Surrogate-model predictions

Al on Si's site next to interstitial Be in 4H-SiC (P63mc) was studied in ML-predicted HSE06, where its binding energy (positive = bound) for Fermi energy at the conduction band edge equals 0.19 eV.
Within estimated HSE06, W on Hf's site next to W on Hf's site in monoclinic HfO2 (P21/c) is found to have a binding energy (positive = bound) for Fermi energy at the conduction band edge of -0.29 eV.